Crystal	Symmetry	Functional	Remark	Highest optical phonon frequency at Γ [cm^-1]
BaSe$_{2}$	P1	ML-r2SCAN+rVV10	without LO-TO splitting	233
KMn6Pt12	I4/m	ML-r2SCAN+U	without LO-TO splitting	229
Al$_{8}$NiO$_{16}$Zn$_{3}$	P$\bar{4}$m2	ML-r2SCAN+U	without LO-TO splitting	783
Cl$_{2}$O$_{8}$Pr$_{2}$Ti$_{3}$	Pbcn	ML-r2SCAN meta-GGA	without LO-TO splitting	898